# Estimates from a network trained on simulations

Calculations on Ag(111)/ζ-Fe2N-structured V2C(111) with ML-r²SCAN+rVV10 (remark: this method failed a lab check) yield a work of separation W_sep of 2.33 J m-2.